A machine-learned model estimated all of the following values to approximate the stated functional; they are not calculations or measurements. Some random noise has been added.

Here the dopant segregation energy (positive if the dopant prefers the semiconductor interior to every interface site) for indium occupying one Si site at the interface of HfH2 on Si(001) (remark: an idealized interface) is given by surrogate r²SCAN as about -1.20 eV.
The surrogate r²SCAN interfacial dopant segregation energy for the YGe/Si(110) interface with the bismuth-on-Si substitution (remark: an idealized interface) is -1.3 eV.
The short answer is that the surrogate r²SCAN dopant segregation energy for the Bi_Si substitutional defect sitting between the a-Dy0.9Si0.1O1.55 film and the SiGe(001) surface (remark: an idealized interface; a learned potential made the glass) is -0.3 eV.
The surrogate r²SCAN value of the segregation energy (negative when the best interface site is more stable than a site inside the semiconductor) for the TaAl3/Si(001) heterointerface hosting boron on the Si sublattice (remark: an idealized interface) is -0.7 eV.
Here the best-site segregation energy for manganese at an interstitial site at the interface of Si(111) with an overlayer of BaGe (remark: an idealized interface) is given by surrogate r²SCAN as -1.1 eV.
For bismuth at a site normally held by Ge at the junction of TaC and Ge(110) (remark: an idealized interface), we find the surrogate r²SCAN segregation energy (energy change on moving the dopant from inside the semiconductor to its most stable interface site) to be -0.7 eV.
For zirconium at an interstitial site at an interface site in the ZrIr2/Si(001) stack (remark: an idealized interface), surrogate r²SCAN gives the dopant segregation energy (positive if the dopant prefers the semiconductor interior to every interface site) as -2.0 eV.
For a single scandium interstitial in the interfacial region of YGe/Si(111) (remark: an idealized interface), we find the surrogate r²SCAN interfacial segregation energy (energy at the preferred interface site, taking the semiconductor interior as zero) to be about -1.71 eV.
Modelling the tungsten interstitial placed at the IrGe-on-Ge(110) interface (remark: an idealized interface) with surrogate r²SCAN, one finds that the bulk-to-interface segregation energy is -3.1 eV.
With surrogate r²SCAN, the segregation energy (energy change on moving the dopant from inside the semiconductor to its most stable interface site) for hafnium at an interstitial site located at the Si(111)/Ti2Ga3 (relaxed from COD 1522704) boundary (remark: an idealized interface) is -2.21 eV.
For the a-TiZrO4/Ge(001) interface with a single cobalt interstitial (remark: an idealized interface; a learned potential made the glass), the minimum segregation energy (interface minus semiconductor interior, at the most favourable site) at the surrogate r²SCAN level of theory is -1.1 eV.
Applied to a substitutional gallium atom at the plane of contact between NiGe (MnP type) and Si(001) (remark: an idealized interface), surrogate r²SCAN gives the segregation energy per atom (most stable interface position minus a position inside the semiconductor) as -1.2 eV.
Q: What is the surrogate r²SCAN minimum segregation energy (interface minus semiconductor interior, at the most favourable site) for the a-Sc0.9Al0.1O1.5/Si(001) heterointerface hosting an extra hafnium atom between lattice sites (remark: an idealized interface; a learned potential made the glass)? A: -4.4 eV.
In this work, the interfacial segregation energy for the platinum interstitial sitting between the Ni3Ge film and the Si(111) surface (remark: an idealized interface) at the surrogate r²SCAN level is -1.6 eV.
Note that the surrogate r²SCAN segregation energy (dopant energy at the best interface site minus that inside the semiconductor) for an interstitial sodium atom at the plane of contact between CoSi2 (fluorite type) and Si(111) (remark: an idealized interface) is about -0.6 eV.
In this work, the interfacial segregation energy (energy at the preferred interface site, taking the semiconductor interior as zero) for a single zirconium interstitial located at the Ge(111)/VSn2 boundary (remark: an idealized interface) at the surrogate r²SCAN level is -2.07 eV.
Evaluating the bulk-to-interface transfer energy (dopant energy at the best interface site minus that in the semiconductor) for the beryllium-on-Si substitution at the interface of Ta5Si3 on Si(111) (remark: an idealized interface) with surrogate r²SCAN gives about -2.65 eV.
